Predictions of a model fitted to DFT for known or invented materials (not simulated directly):

We ran an ML model of a dielectric-dependent hybrid with spin–orbit coupling on the K0.5Na0.5Ta0.75Nb0.25O3/AgTaO3 heterojunction (substrate: CaZrO3(001)) (remark: this method failed a lab check) and found that its conduction band discontinuity ΔEc (positive if higher in AgTaO3) is 0.27 eV. We ran ML-r2SCAN meta-GGA on W3Ge in P42/n and found that its plasma frequency is 3.36 eV. We ran ML-r2SCAN meta-GGA on HfPb/a-HfO2, interfacial oxygen 2 nm⁻² (remark: a learned potential made the glass; this method failed a lab check) and found that its effective work function of the metal on the dielectric is 3.64 eV. We ran ML-HSE06 hybrid DFT on Mg25GeTe27 in Cm and found that its predicted electronic band gap is 1.28 eV. When ordered Sr0.5Ba0.5B6O4N4 in C2 (temperature: 300) is calculated with ML-r2SCAN meta-GGA, the mean κ_lat at 300 K with no phonon–isotope scattering (r2SCAN phonon BTE) is 9.5 W/(m K). We ran ML-r2SCAN+rVV10 on Fm-3m SnF3(100) grown on Fm-3m SrO(100) (remark: this method failed a lab check) and found that its work of separation per unit area is 0.95 J m⁻². When a F atom occupying an O lattice site in BaAl2O4 in P63 (Δμ at the growth limit of lowest defect ΔHf) is calculated with ML-r2SCAN with HSE06 band edges (remark: further charges may be stable), the formation energy with the Fermi level at midgap is -0.27 eV. We ran ML-r2SCAN+rVV10 on F-43m ZnTe(110) grown on 4H SiC(11-20) (remark: this method failed a lab check) and found that its work of separation per unit area is 1.01 J m⁻². When amorphous Ti52Nb36Si12 is calculated with ML-r2SCAN meta-GGA (remark: a learned potential made the glass), the formation energy E_f is -0.08 eV/atom. We ran ML-r2SCAN+rVV10 on a (100) slab of MoO2(SO4) in P-1 and found that its valence band maximum below the vacuum level is 9.02 eV. We ran ML-r2SCAN meta-GGA on Zn2Ga3NiO7F in R3m and found that its predicted electronic band gap is 1.23 eV. We ran ML-r2SCAN+rVV10 with HSE06 band edges on Td-MoTe2/PdS2 monolayer (remark: this method failed a lab check) and found that its n-type barrier height is 0.85 eV.